KDySiO₄ (111) surface (Pnma), from the bulk band edges by ML-r²SCAN+rVV10 (remark: 4f levels left out) -> ionization potential 5.3 eV
a-As-Se-Ge (40 at.% Se and 15 at.% Ge, balance As) by ML-r²SCAN+D3 (remark: a learned potential made the glass) -> form. energy 0.0 eV atom⁻¹